## LaScBrF2 [#12]
ML-r2SCAN+rVV10 results
formation energy per atom: -2.95 eV per atom

## BaSrCs4Si2S8 [P222], (011) surface
ML-r2SCAN+rVV10 results
surface energy per unit area: 0.39 J m-2

## RbNaPbO3 [C2/c]
ML-r2SCAN+rVV10 results
formation energy per atom: -1.44 eV per atom

## AuLu/amorphous Al2O3 interface
ML-r²SCAN results
remark: a learned potential made the glass
ideal work of separation with unrelaxed surfaces: 2.63 J m-2

## MgMn8Al7Ga2 [#164]
ML-r²SCAN results
predicted electronic band gap: 0.00 eV

## Au(001) deposited on AlF3(01−12)
ML-r2SCAN+rVV10 with HSE06 band edges results
n-type Schottky barrier: 2.23 eV

## BaV2O6 [#60]
ML-r2SCAN+U+rVV10 results
predicted electronic band gap: 2.78 eV

## Ga3CuSi33As23Se2 [#2], Cu-on-Ga antisite
ML-HSE results
remark: further charges may be stable
(0/1−) level relative to the valence band maximum: 0.28 eV

## MnSnW2O8 [Cmmm]
ML-r2SCAN+U results
modulus of rigidity (G): 90 GPa

## Ca3Zn/amorphous HfSiO4 interface
ML-r²SCAN results
remark: a learned potential made the glass
ideal work of separation with unrelaxed surfaces: 2.68 J m-2

## Ti3Cu4 in contact with GaN(0001)
ML-r2SCAN with HSE06 band edges results
remark: this method failed a lab check
n-type Schottky barrier: 0.66 eV

## K4Pa3UN8 [#166], (10-10) surface, from the bulk band edges
ML-HSE results
valence band maximum below the vacuum level: 2.86 eV

## AlFeNi2IrRu [#164]
ML-r²SCAN results
modulus of rigidity (G): 103 GPa

## amorphous Si45Ge43P12 oxide
ML-r2SCAN with HSE06's shift results
remark: a learned potential made the glass; this method failed a lab check
predicted E_Tauc: 5.61 eV

## ordered Si0.5Ge0.5Se2O6 [#11], interstitial Ge, growth conditions giving the lowest defect formation energy
ML-r2SCAN with HSE06 band edges results
remark: further charges may be stable
midgap formation energy: 4.47 eV

## Ru2Au3 [R-3m]
ML-r²SCAN results
modulus of rigidity (G): 50 GPa

## Im-3m Na(110) on F-43m GaSb(110)
ML-r2SCAN+rVV10 results
remark: this method failed a lab check
separation work: 0.95 J m-2

## monolayer phosphorene/NbN(100)
ML-r2SCAN+rVV10 results
work of separation without relaxation: 1.57 J m-2

## YMgPd4Al2 [R-3m]
ML-r²SCAN results
modulus of rigidity (G): 38.6 GPa

## P4/mmm MnIr(112) on R-3m Sb(0001)
ML-r2SCAN+rVV10 results
remark: this method failed a lab check
separation work: 2.45 J m-2

## In7CaRu8O28 [R-3m]
ML-HSE results
predicted electronic band gap: 0.16 eV

## Ge4Se3S [P-1]
ML-r2SCAN+D4 results
Tr(κ_L)/3 of the isotopically pure material at 300 K (BTE, r2SCAN functional): 4.0 W m⁻¹ K⁻¹

## Na2FeGeO4 [#7]
ML-HSE06, on the structure from r2SCAN+U results
ion-clamped dielectric constant: 2.82

## PtCoO2 on CdTe(001)
ML-r²SCAN results
specific interface energy γ_i: -1.32 J m-2

## Na2InAgGeO5 [#38], at T = 300 K
ML-r²SCAN results
isotopically pure lattice thermal conductivity: 3.5 W m⁻¹ K⁻¹

## Li12U3Mn3FeSe16 [#2]
ML-r²SCAN results
hole effective mass m_h*: 5.7 m_e

## Zr2Ni2H5 [Amm2]
ML-r²SCAN results
predicted electronic band gap: 0.00 eV

## Mg6Te5S [Cm]
ML-r²SCAN results
electronic dielectric permittivity ε_el (r2SCAN meta-GGA): 4.86

## PbZrO3/La0.5Bi0.5InO3 on SrTiO3(001)
an ML model of a dielectric-dependent hybrid+SOC results
remark: this method failed a lab check
band offset VBM(PbZrO3) − VBM(La0.5Bi0.5InO3): 0.14 eV

## K2MgGeTe4 [#121], (301) surface
ML-r2SCAN+rVV10 results
surface energy per unit area: 0.38 J m-2

## Ga4SnSe8 [I-4]
ML-r2SCAN+rVV10 results
formation energy per atom: -0.61 eV per atom

## Mo2C [#164], (0001) surface
ML-r2SCAN+rVV10 results
workfunction: 4.95 eV